Estimates, from a fitted model

Columns: ML-estimated energy gap [eV]; ML-estimated linear thermal expansion coefficient [10⁻⁶/K]; ML-estimated Young's modulus [GPa]; ML-estimated Debye θ [K]
Mg1.2Ca1.8N2: 2.71 12.1 140 555
Mg3H2Ge2S8: 3.39 11.8 53 321
Mg0.2Cd0.8As2: 1.12 6.6 55 224
CsCS0.8O0.2N: 4.97 33.1 12.8 133
TaCuSe0.3S2.7: 1.04 9.5 66 246
Ba3La2Bi4O12: 2.72 14.0 87 259
Ba0.2Tl0.8Au2S2: 1.75 18.2 25.5 115
Nd3MgBiSe7: 1.37 12.8 71 222